Estimates, from a fitted model

For each compound: ML-estimated band gap [electronvolts]; ML-estimated bulk modulus [GPa]; ML-estimated volume per atom [Å^3]; ML-estimated Debye temperature [kelvin]
CsRb0.98In0.02P2Se8 | 2.24 13.1 31.5 141
La2ErP3H2O13 | 7.30 102 11.93 448
Zr12H2O25 | 5.03 189 11.41 566
Sr3Cu3H4Sn3O14 | 2.62 92 11.60 395
BiTe0.4S0.6Br | 1.09 25.1 29.7 142
AsNd3O3 | 1.34 102 19.16 321
Ca2ZnO3 | 4.74 114 12.84 523
Pr6Sn2S7O6 | 2.28 86 19.25 316
Cu2ZnBaSe4 | 1.31 50 23.5 224
Ba2NbGaO6 | 3.68 159 13.11 460
Sr0.9Sn0.1Se | 2.91 46.3 29.9 247
Na0.14K0.86AsSe2 | 1.91 16.5 29.3 163
Ag2Zn0.9Cd0.1SnS4 | 1.94 54 23.0 230
Na12Cu6Ge6O24 (R-3) | 2.98 68 13.10 388
Ba4IrO6 | 0.86 93 17.22 277
SrZr(PS4)2 | 2.47 29.0 23.8 258
Ga0.796In0.204As0.12Sb0.88 | 0.54 57 28.8 256
Se2P2O9 | 4.88 43.3 12.75 399
Al6S5I2N2 (P2_1/c) | 3.72 32.8 22.4 289
SnGe2.55Si0.45Te4 | 0.57 34.0 28.6 191
Cu0.645Ga0.615Ge0.38S1.4O0.6 | 2.46 60 18.49 322
GaAs0.51P0.49 | 1.99 80 21.4 385
Sr2MgCrO6 | 1.52 132 11.94 500
Zn4SnI2F8 | 3.88 32.3 18.59 212